compound, symmetry, system, theory, remark, result
fluorine in gold at 650 K, -, -, ML-DFT-r2SCAN, -, free energy of segregation to grain boundaries -0.4 eV
chalcopyrite CuAlTe2(001)/BaZn2P2(10-11) (P-3m1) junction, -, -, ML-r²SCAN+rVV10, this method failed a lab check, work of separation 0.3 J/m²
TiScN, #26, "point defect V_{Ti}^×, titanium chemical potential at its upper limit", ML-DFT-r2SCAN, -, formation energy 3.3 eV
a-Al0.7B0.3O0.91N0.39 on a 4H-SiC substrate, -, -, ML-r²SCAN with hybrid band edges, a learned potential made the glass; this method failed a lab check, electron barrier 1.3 eV
fcc Cu(100) on orthorhombic Ag3PS4(110), -, -, ML-r²SCAN+rVV10 with HSE06 band edges, this method failed a lab check, electron barrier 1.1 eV
Cu3TaS4, P-43m, "(110) surface, from the bulk band edges", ML-DFT-r2SCAN, -, ionization potential 4.9 eV
AlxGa1−xSb (x = 0.5625)/In0.8125Ga0.1875As0.6875Sb0.3125 heterojunction grown on AlSb(001), -, -, ML-HSE06+SOC, this method failed a lab check, electron barrier from the first layer into the second -1.2 eV
AlAs, #186, (10-13) facet, ML-r²SCAN+rVV10, -, surface energy 1.1 J/m²
La8Sb3Se4S, R-3m, -, ML-r²SCAN+rVV10, -, plasma frequency 3.3 eV
Rh2Sc3, #62, -, ML-DFT-r2SCAN, -, resistivity at 300 K 70 μΩ cm
U3CuTl4O12, #5, -, ML-DFT-HSE06, -, estimated band gap 2.7 eV
Hf5SbPSe2, #143, -, ML-r²SCAN+rVV10, -, bulk modulus 132 GPa
WSeO, #157, -, ML-r²SCAN+rVV10, -, shear modulus 43 GPa
Sn3AlC2, P63/mmc, -, ML-DFT-r2SCAN, -, resistivity at 300 K 14 μΩ cm
a-Se71Sb19Ge7Ga3, -, -, an ML model of a learned potential, -, density 4.7 g/cm³
AlxGa1−xAs (x = 0.9375)/InxGa1−xAs (x = 0.1875) heterojunction grown on Al0.0625Ga0.9375As(001), -, -, ML-HSE06+SOC, this method failed a lab check, hole barrier from the first layer into the second -0.6 eV
Ni5Co5Fe9ZnAl4, #31, -, ML-DFT-r2SCAN, -, shear modulus 81 GPa
PtCoF6, #163, -, ML-r²SCAN+U and HSE06, -, electronic permittivity 3.0
ZnSrP14, #62, -, ML-DFT-r2SCAN, -, electronic permittivity 9
TaScO4, #36, (041) facet, ML-DFT-r2SCAN, -, ionization potential 7.2 eV
RuCoHfSc, #216, (110) facet, ML-RPBE, -, adsorption energy of H by RPBE -0.9 eV
BiO4N, #14, (100) facet, an ML model of the study of adsorption in HSE06 (starting from r²SCAN's structures), -, adsorption energy of OH by HSE06 2.5 eV
Ir2Ti3Ge3, #189, -, ML-DFT-r2SCAN, -, estimated band gap 0.0 eV
"amorphous SiO2/HfO2 interface with 10.9×10¹⁴ cations per cm² (50% Ta, 50% Zr) added as an oxide layer", -, -, ML-DFT-r2SCAN, a learned potential made the glass; this method failed a lab check; the HfO2 is largely crystalline, threshold shift -0.12 V